Machine-learning estimates, not calculations

Crystal, Symmetry, Case, Functional, Remark, Result
rutile TiO2, P42/mnm, Zn on Ti's site next to interstitial N, ML-predicted HSE06, shallow levels aren't counted, E(0/-) - E_VBM 1.7 eV
α-quartz silica, "P3221, no. 154", lutetium–hafnium complex (Lu_{Si}–Hf_{Si}), ML-predicted HSE06, -, "E_bind ((Hf_{Si}–Lu_{Si})^0 formed from Hf_{Si}^0 + Lu_{Si}^0, > 0 is attractive) 0.38 eV"
ZrSiO4, I41/amd, As on O's site next to Ta on Zr's site, ML-estimated HSE06, shallow levels aren't counted, E(3+/2+) - E_VBM 1.45 eV
gallium nitride, -, manganese–carbon complex (Mn_{i}–C_{Ga}), ML-estimated HSE06, shallow levels aren't counted, E(+/0) - E_VBM 2.9 eV
bixbyite indium oxide, "Ia-3, no. 206", antimony–carbon complex (Sb_{In}–C_{O}), ML-HSE06, -, "E_bind (Fermi level at the host's own trapped hole's level, > 0 is attractive) -3.75 eV"
monoclinic hafnium oxide, "P21/c, no. 14", scandium–beryllium complex (Sc_{Hf}–Be_{Hf}), ML-predicted HSE06, -, "E_bind (neutral pair from neutral constituents, > 0 is attractive) 1.09 eV"
2H-WSe2, P63/mmc, Ga on W's site next to In on W's site, ML-HSE06, shallow levels aren't counted, E(2-/3-) - E_VBM 1.03 eV
wurtzite AlN, P63mc, Ca on Al's site next to interstitial Be, surrogate HSE06, shallow levels aren't counted, E_CBM - E(+/-) 1.04 eV
silicon, -, silicon–lithium complex (Si_{i}–Li_{i}), ML-predicted HSE06, -, "E_bind ((Li_{i}–Si_{i})^0 formed from Li_{i}^+ + Si_{i}^-, > 0 is attractive) 1.16 eV"
2H-molybdenum disulfide, -, vacancy–nitrogen complex (V_{S}–N_{S}), estimated HSE06, -, "E_bind ((N_{S}–V_{S})^2- formed from N_{S}^- + V_{S}^-, > 0 is attractive) -0.07 eV"
monoclinic ZrO2, P21/c, interstitial F next to interstitial Mn, ML-HSE06, -, "E_bind ((F_{i}–Mn_{i})^4+ formed from F_{i}^0 + Mn_{i}^4+, > 0 is attractive) 0.23 eV"
gallium arsenide, -, "interstitial zirconium (Zr_{i}) diffusion, charge state +4", estimated HSE06, -, migration barrier 2.12 eV
quartz-type germanium dioxide, -, copper–silicon complex (Cu_{i}–Si_{Ge}), ML-estimated HSE06, shallow levels aren't counted, E(+/-) - E_VBM 4.49 eV
rhombohedral perovskite lanthanum aluminate, -, titanium–lithium complex (Ti_{Al}–Li_{Al}), ML-predicted HSE06, shallow levels aren't counted, E_CBM - E(3+/2+) 5.3 eV
InGaZnO4, P2/m, "Sc on In's site next to a vacancy of O, an ordered alloy", ML-estimated HSE06, -, "E_bind ((Sc_{In}–V_{O})^0 formed from Sc_{In}^0 + V_{O}^0, > 0 is attractive) -0.22 eV"
ordered Hf0.5Zr0.5O2, "Pc, no. 7", "silicon–germanium complex (Si_{Hf}–Ge_{Zr}), modeled as an ordered alloy", ML-predicted HSE06, -, "E_bind ((Ge_{Zr}–Si_{Hf})^2+ formed from Ge_{Zr}^+ + Si_{Hf}^+, > 0 is attractive) 0.36 eV"
CuAu-I ordered In0.5Ga0.5As, "P-4m2, no. 115", "sulfur–potassium complex (S_{As}–K_{Ga}), modeled as an ordered alloy", estimated HSE06, -, "E_bind ((K_{Ga}–S_{As})^- formed from K_{Ga}^2- + S_{As}^+, > 0 is attractive) 1.18 eV"
4H-silicon carbide, -, chlorine–antimony complex (Cl_{i}–Sb_{Si}), ML-estimated HSE06, shallow levels aren't counted, E(2+/0) - E_VBM 1.84 eV
indium phosphide, -, "vacancy-mediated rhenium diffusion on the indium sublattice, charge state -4", ML-predicted HSE06, -, migration barrier 2.07 eV
aluminum arsenide, -, potassium–germanium complex (K_{i}–Ge_{Al}), surrogate HSE06, -, "E_bind ((Ge_{Al}–K_{i})^0 formed from Ge_{Al}^+ + K_{i}^+ + 2 e⁻, > 0 is attractive) 0.11 eV"
wurtzite ZnO, P63mc, Cu on Zn's site next to interstitial Cl, ML-estimated HSE06, -, "E_bind ((Cu_{Zn}–Cl_{i})^0 formed from Cu_{Zn}^0 + Cl_{i}^+ + e⁻, > 0 is attractive) 1.1 eV"
cubic scandium oxide, -, potassium–beryllium complex (K_{i}–Be_{Sc}), surrogate HSE06, -, "E_bind (EF = Ev + Eg/2, > 0 is attractive) 1.05 eV"
magnesium oxide, -, phosphorus–fluorine complex (P_{O}–F_{O}), estimated HSE06, shallow levels aren't counted, E(2+/+) - E_VBM 1.88 eV
zinc-blende ZnS, -, "vacancy-mediated bromine diffusion on the sulfur sublattice, charge state -1", ML-predicted HSE06, -, migration barrier 2.81 eV